Compound	Theory	Remark	Result
In0.9375Ga0.0625As0.9375Sb0.0625/AlSb interface on a (001) InAs0.75Sb0.25 substrate	ML-HSE06 with spin–orbit coupling	this method failed a lab check	conduction-band edge of AlSb above that of In0.9375Ga0.0625As0.9375Sb0.0625 1.46 eV
GaAs/GaSb0.0625P0.9375 interface on a (001) GaAs substrate	ML-HSE06 with spin–orbit coupling	this method failed a lab check	conduction-band edge of GaP0.9375Sb0.0625 above that of GaAs 0.07 eV